Surrogate-model predictions

When migration of the La interstitial in tetragonal zirconium dioxide (space group P42/nmc) (triply positive) is calculated with estimated r²SCAN, the migration barrier is 2.27 eV.
We ran ML-r²SCAN on vanadium migration by the interstitial mechanism in SiC (space group P63mc) (4H, charge -1) and found that its migration barrier is 2.78 eV.